Estimated by a model fitted to DFT

- trigonal Sm2O2S(01-11) covered by orthorhombic PbBr2(101): surrogate r²SCAN+rVV10 work of separation per unit area 0.5 J m⁻²
- trigonal MgI2(0001) covered by hexagonal YGa2(0001): surrogate r²SCAN+rVV10 (remark: this method failed a lab check: work of separation) work of separation per unit area 0.5 J m⁻²
- Sr(001) on Ti-terminated 312 MAX-structured Ti3SiC2(0001): surrogate r²SCAN+rVV10 (remark: this method has passed no lab check, and failed one on pairs that react) interface separation energy 1.6 J m⁻²
- Ag(001) on PdSi(111) (MnP structure): surrogate r²SCAN+rVV10 (remark: this method has passed no lab check, and failed one on pairs that react) interface separation energy 2.1 J m⁻²
- half-Heusler NbFeSb(100) covered by cubic ZrOS(100): surrogate r²SCAN+rVV10 work of separation per unit area 2.4 J m⁻²
- cubic perovskite KMgH3(110) covered by rhombohedral SmSI(0001): surrogate r²SCAN+rVV10 work of separation per unit area 0.2 J m⁻²
- orthorhombic Ca2Ge(100) covered by monoclinic TaSb2(10-1): surrogate r²SCAN+rVV10 (remark: this method failed a lab check: work of separation) work of separation per unit area 1.3 J m⁻²
- face-centered cubic Au(111) covered by face-centered cubic Al(100): surrogate r²SCAN+rVV10 work of separation per unit area 2.7 J m⁻²
- Pa-3 PtAs2(110) on P21/m TiS3(001): surrogate r²SCAN+rVV10 work of separation per unit area 0.5 J m⁻²
- P6/mmm LaZn5(11-21) on P-62m Pt2Ge(10-11): surrogate r²SCAN+rVV10 work of separation per unit area 3.4 J m⁻²
- R-3 ZnGeO3(0001) on Fm-3m PbS(111): surrogate r²SCAN+rVV10 work of separation per unit area 0.6 J m⁻²
- rhombohedral YOF(0001) covered by hexagonal Hf(10-11): surrogate r²SCAN+rVV10 (remark: this method failed a lab check: work of separation) work of separation per unit area 0.9 J m⁻²
- cubic Fe(110) covered by hexagonal SrAg5(0001): surrogate r²SCAN+rVV10 work of separation per unit area 2.5 J m⁻²
- cubic KBr(110) covered by orthorhombic PtSi(101): surrogate r²SCAN+rVV10 (remark: this method failed a lab check: work of separation) work of separation per unit area 0.5 J m⁻²
- trigonal Ti3O(0001) covered by face-centered cubic Al(100): surrogate r²SCAN+rVV10 work of separation per unit area 3.7 J m⁻²
- Fd-3m LaRh2(110) on Fm-3m Yb(110): surrogate r²SCAN+rVV10 work of separation per unit area 2.5 J m⁻²
- cubic CdTe(100) covered by cubic PmPo(100): surrogate r²SCAN+rVV10 (remark: this method failed a lab check: work of separation) work of separation per unit area 1 J m⁻²
- Fm-3m MgS(100) on R-3m Ba2NF(10-14): surrogate r²SCAN+rVV10 work of separation per unit area 0.7 J m⁻²
- I41/amd Sn(110) on I-42d CuGaSe2(101): surrogate r²SCAN+rVV10 (remark: this method failed a lab check: work of separation) work of separation per unit area 0.7 J m⁻²
- I4/mmm TiAl3(112) on P21/m ZrS3(001): surrogate r²SCAN+rVV10 (remark: this method failed a lab check: work of separation) work of separation per unit area 1.2 J m⁻²
- hexagonal YSi2(10-11) covered by hexagonal Ti(0001): surrogate r²SCAN+rVV10 work of separation per unit area 3.4 J m⁻²
- R-3m Bi2Te2Se(0001) on P63/mmc SrCuAs(11-20): surrogate r²SCAN+rVV10 work of separation per unit area 0.6 J m⁻²
- orthorhombic SnS(100) covered by cubic LaB6(111): surrogate r²SCAN+rVV10 (remark: this method failed a lab check: work of separation) work of separation per unit area 0.5 J m⁻²
- cubic ZrO2(111) covered by cubic LaPt2(111): surrogate r²SCAN+rVV10 (remark: this method failed a lab check: work of separation) work of separation per unit area 1.7 J m⁻²